Values estimated by a neural network for real and hypothetical materials (not first-principles results).

[ML-r2SCAN with HSE06 band edges] Sr4Mn3PbS8 (space group Ima2), Pb monovacancy, at the chemical potential limit most favorable to the defect (remark: further charges may be stable): formation energy with Fermi level in mid gap = 0.17 eV